Estimates, from a fitted model

IIRC the ML-estimated Debye temperature θ_D of monoclinic IrScCa2O6 (P21/c) is around 344 kelvin.